Values estimated by a neural network for real and hypothetical materials (not simulated directly)

We ran ML-r2SCAN meta-GGA on rhombohedral AuAgPd2 (R3m, rhombohedral) and found that its interband ε2 (0.75 eV) is 40.1.
We ran ML-r2SCAN meta-GGA on orthorhombic Ga2Co5Ba (Immm, orthorhombic) and found that its interband ε2 (0.75 eV) is 45.4.
We ran ML-r2SCAN meta-GGA on orthorhombic W2Ir3Mn2Sr3 (Pmmn, orthorhombic) and found that its interband ε2 (0.75 eV) is 22.2.
When Ni4GaC (Pmc21) is calculated with ML-r2SCAN meta-GGA, the interband ε2 (0.75 eV) is 49.7.